Compound; Method; Remark; Result
In0.25Ga0.75As/In0.75Al0.25P interface, coherently strained to (001)-oriented InP; ML-HSE06 + SOC; this method failed a lab check; electron barrier from In0.25Ga0.75As into In0.75Al0.25P 0.58 eV
Si0.96875Ge0.03125/Si interface, coherently strained to (001)-oriented Si0.75Ge0.25; ML-HSE06 + SOC; this method failed a lab check; electron barrier from Si0.96875Ge0.03125 into Si -0.02 eV
In0.875Ga0.125As/AlAs0.4375Sb0.5625 on GaAs(001); ML-HSE06 + SOC; this method failed a lab check; electron barrier from In0.875Ga0.125As into AlAs0.4375Sb0.5625 0.64 eV
GaAs0.4375Sb0.5625/In0.25Al0.25Ga0.5As0.6875Sb0.3125 interface, coherently strained to (001)-oriented InP; ML-HSE06 + SOC; this method failed a lab check; electron barrier from GaAs0.4375Sb0.5625 into In0.25Al0.25Ga0.5As0.6875Sb0.3125 -0.03 eV
MgS/In0.8125Al0.1875P interface, coherently strained to (001)-oriented GaAs; ML-HSE06 + SOC; this method failed a lab check; electron barrier from MgS into In0.8125Al0.1875P -0.49 eV
In0.25Al0.75N/Al0.9375Ga0.0625N interface, coherently strained to (10−10)-oriented In0.1875Ga0.8125N; ML-HSE06 + SOC; this method failed a lab check; electron barrier from In0.25Al0.75N into Al0.9375Ga0.0625N 0.88 eV
In0.5Ga0.5P/InAs on GaAs(001); ML-HSE06 + SOC; this method failed a lab check; electron barrier from In0.5Ga0.5P into InAs -0.78 eV
Al0.6875Ga0.3125As/Al0.625Ga0.375As on GaAs(001); ML-HSE06 + SOC; this method failed a lab check; electron barrier from Al0.6875Ga0.3125As into Al0.625Ga0.375As 0.04 eV
InAs0.3125P0.6875/Cd0.5625Mg0.4375S0.75Se0.25 interface, coherently strained to (110)-oriented InAs0.4375P0.5625; ML-HSE06 + SOC; this method failed a lab check; electron barrier from InAs0.3125P0.6875 into Cd0.5625Mg0.4375S0.75Se0.25 0.32 eV
AlAs0.8125Sb0.1875/In0.6875Al0.3125P interface, coherently strained to (001)-oriented GaAs; ML-HSE06 + SOC; this method failed a lab check; electron barrier from AlAs0.8125Sb0.1875 into In0.6875Al0.3125P 0.19 eV
In0.8125Ga0.1875As0.4375P0.5625/In0.875Ga0.125As0.3125P0.6875 interface, coherently strained to (001)-oriented InP; ML-HSE06 + SOC; this method failed a lab check; electron barrier from In0.8125Ga0.1875As0.4375P0.5625 into In0.875Ga0.125As0.3125P0.6875 0.03 eV
In0.25Ga0.75As/In0.1875Al0.25Ga0.5625As0.4375P0.5625 on Al0.5Ga0.5As0.75Sb0.25(001); ML-HSE06 + SOC; this method failed a lab check; electron barrier from In0.25Ga0.75As into In0.1875Al0.25Ga0.5625As0.4375P0.5625 0.57 eV